Estimates for ideal, clean interfaces

At the ML-estimated r2SCAN+rVV10 level, Be(0001) on C(0001) (graphite structure) (remark: this method failed its lab check) shows a work of separation of 0.34 J/m². According to ML-estimated r2SCAN+rVV10, the PtCoO2 (0001)/ThSe2 (101) interface (remark: this method failed a lab check: work of separation) has a work of separation of 3.03 J/m². At the ML-estimated r2SCAN+rVV10 level, the MnAl (001)/orthorhombic BaTiO3 (100) interface (remark: this method failed a lab check: work of separation) shows a work of separation of 2.68 J/m². At the ML-estimated r2SCAN+rVV10 level, the Ag3Sn (001)/KAuO2 (011) interface (remark: this method failed a lab check: work of separation) shows a work of separation of 0.7 J/m². At the ML-estimated r2SCAN+rVV10 level, P63/mmc Hf3Al3C5(0001) on P63/mmc Ta2GaC(0001) shows a work of separation of 3.9 J/m². At the ML-estimated r2SCAN+rVV10 level, the Au (111)/Pd2B (101) interface shows a work of separation of 2.58 J/m². At the ML-estimated r2SCAN+rVV10 level, the CaWO4 (001)/K2Se3 (010) interface shows a work of separation of 0.51 J/m². At the ML-estimated r2SCAN+rVV10 level, the TbMg (100)/Rh2P (110) interface shows a work of separation of 3.67 J/m².